compound & space group & system & functional & remark & result \\
\hline
PbTbCuSe3 & #62 & nitrogen-for-selenium substitution (NSe), in the growth regime where the defect forms most readily & ML-r2SCAN+rVV10 with HSE06 band edges & further charges may be stable & formation energy (EF = Eg/2) 2.05 eV \\
MgCdSi2P4 & I-4 & Al on Si's site & an ML model of the study of a defect (r2SCAN, against HSE06's band edges) & further charges may be stable & E_form (mid-gap Fermi level, growth conditions favoring the defect) 0.57 eV \\
KNaTe & Pnma & interstitial Se, in the growth that favours it most & ML-r2SCAN+rVV10 with HSE06 band edges & further charges may be stable & formation energy (EF = Eg/2) 1.37 eV \\
dibarium trisilicate (Ba2Si3O8) & #14 & nitrogen-for-oxygen substitution (NO), in the growth regime where the defect forms most readily & ML-r2SCAN with HSE06 band edges & further charges may be stable & formation energy (EF = Eg/2) 1.60 eV \\